# ML estimates for real and hypothetical materials (not first-principles results)

Within an ML model of a learned potential, a-As17Se34S49 is found to have a density of 3.1 g/cm³.
Within ML-r²SCAN, the Ta4Mo3Ir (112) surface in Pmmm is found to have a work function of 4.7 eV.